Estimates for ideal, clean interfaces

crystal	functional	remark	work of separation [J/m²]
cubic Rb$_{2}$PbCl$_{6}$ (110)/tetragonal LaOF (001) stack	ML-predicted r²SCAN+rVV10	-	0.67
cubic LaRu$_{2}$ (110)/rock-salt LiI (110) stack	ML-predicted r²SCAN+rVV10	this method failed a lab check: work of separation	0.92
C15 MgCu$_{2}$ (100)/cubic Ta$_{3}$Al$_{2}$C (100) stack	ML-predicted r²SCAN+rVV10	-	3.59
fcc Pt (100)/fcc Pd (100) stack	ML-predicted r²SCAN+rVV10	-	4.59
P213 RhSi(111) on Fd-3m Ag2MoO4(111)	ML-predicted r²SCAN+rVV10	this method failed a lab check: work of separation	1.45
SiO$_{2}$ (001) (P4$_{1}$2$_{1}$2)/cubic SrO (100) stack	ML-predicted r²SCAN+rVV10	-	2.59
cubic PtAl (100)/fcc Pb (110) stack	ML-predicted r²SCAN+rVV10	-	1.62
I4/mmm NbPd3(112) on P-62m Pd2Si(11-21)	ML-predicted r²SCAN+rVV10	-	3.61
fcc Ag (110)/cubic RbCl (100) stack	ML-predicted r²SCAN+rVV10	this method failed a lab check: work of separation	0.35
tetragonal Ni$_{3}$P (110)/cubic Mo$_{3}$Ga (110) stack	ML-predicted r²SCAN+rVV10	-	4.37
cubic LaNi$_{2}$ (110)/rock-salt KI (100) stack	ML-predicted r²SCAN+rVV10	this method failed a lab check: work of separation	0.51
tetragonal CoPt (001)/orthorhombic FeP$_{2}$ (001) stack	ML-predicted r²SCAN+rVV10	this method failed a lab check: work of separation	3.82
tetragonal Nb$_{5}$Si$_{3}$ (101)/hexagonal BaAg$_{5}$ (11-21) stack	ML-predicted r²SCAN+rVV10	-	2.51
rhombohedral RbTbSe$_{2}$ (10-14)/orthorhombic LiC (101) stack	ML-predicted r²SCAN+rVV10	-	0.36
P42/mnm CrO2(110) on P42/mnm RuO2(100)	ML-predicted r²SCAN+rVV10	-	1.11
tetragonal MoSi$_{2}$ (110)/orthorhombic MoO$_{3}$ (100) stack	ML-predicted r²SCAN+rVV10	this method failed a lab check: work of separation	1.54
hexagonal MoS$_{2}$ (0001)/rhombohedral BaTiO$_{3}$ (11-20) stack	ML-predicted r²SCAN+rVV10	-	0.39
hexagonal Tc (10-10)/cubic TiCoSb (110) stack	ML-predicted r²SCAN+rVV10	this method failed a lab check: work of separation	3.54
hexagonal Mo$_{2}$GaC (0001)/hexagonal Be (0001) stack	ML-predicted r²SCAN+rVV10	-	4.93
Cmcm Nb2B3(010) on Pnma GaO2H(100)	ML-predicted r²SCAN+rVV10	this method failed a lab check: work of separation	1.76
rhombohedral Ni$_{3}$Se$_{2}$ (01-12)/pyrochlore Ca$_{2}$Ta$_{2}$O$_{7}$ (110) stack	ML-predicted r²SCAN+rVV10	this method failed a lab check: work of separation	0.47
Pb (111) on a WO$_{3}$ (001) substrate	ML-predicted r²SCAN+rVV10	this method failed a lab check: a work of adhesion's change between two substrates	0.56
L12 ThRh$_{3}$ (100)/orthorhombic AuSn$_{4}$ (010) stack	ML-predicted r²SCAN+rVV10	-	3.92
rhombohedral MoB$_{2}$ (10-14)/A15 Nb$_{3}$Te (100) stack	ML-predicted r²SCAN+rVV10	-	3.51